Estimates for ideal, clean interfaces

| Crystal | Theory | Remark | Work of separation [J/m²] |
|---|---|---|---|
| Mg(10-10) [P63/mmc]/RbAlF4(100) [P4/mbm] interface | estimated r²SCAN+rVV10 | this method failed a lab check: work of separation | 0.5 |
| NiO(100) [Fm-3m]/NaI(100) [Fm-3m] interface | estimated r²SCAN+rVV10 | - | 0.4 |
| P63/mmc Cr2AlC(0001) on Pm-3m FeCo(110) | estimated r²SCAN+rVV10 | - | 5.6 |
| TiO(001) [C2/m]/BeSe(110) [F-43m] interface | estimated r²SCAN+rVV10 | this method failed a lab check: work of separation | 1.2 |
| Pt(110) [Fm-3m]/Na(110) [Im-3m] interface | estimated r²SCAN+rVV10 | - | 2.2 |
| Bi(0001) on LiGaO2(010) | estimated r²SCAN+rVV10 | this method failed a lab check: a work of adhesion's change between two substrates | 0.4 |
| Cu(001) on LaGaO3(120) | estimated r²SCAN+rVV10 | this method failed a lab check: a work of adhesion's change between two substrates | 1.2 |
| MgPd(110) [Pm-3m]/Ti2C(100) [Fd-3m] interface | estimated r²SCAN+rVV10 | - | 2.4 |
| Ca(111) on MgWO4(010) | estimated r²SCAN+rVV10 | this method failed a lab check: a work of adhesion's change between two substrates | 1.2 |
| P63/mmc Cd(0001) on P-31m Li2ZrF6(20-21) | estimated r²SCAN+rVV10 | this method failed a lab check: work of separation | 0.2 |
| Cmcm NbB(010) on I4/mmm Bi2O2Te(101) | estimated r²SCAN+rVV10 | this method failed a lab check: work of separation | 2.8 |
| CuAlSe2(103) [I-42d]/B6O(01-12) [R-3m] interface | estimated r²SCAN+rVV10 | - | 1.5 |
| CoGe(100) [C2/m]/Os(0001) [P63/mmc] interface | estimated r²SCAN+rVV10 | - | 4 |
| Cr(110) on B-ended TiB2(0001) | estimated r²SCAN+rVV10 | this method has passed no lab check, and failed one on pairs that react | 5.5 |
| Im-3m Nb(110) on R-3m RbDyO2(10-14) | estimated r²SCAN+rVV10 | this method failed a lab check: work of separation | 1.4 |
| PbSe(110) [Fm-3m]/Mg2Ge(110) [Fm-3m] interface | estimated r²SCAN+rVV10 | - | 1.2 |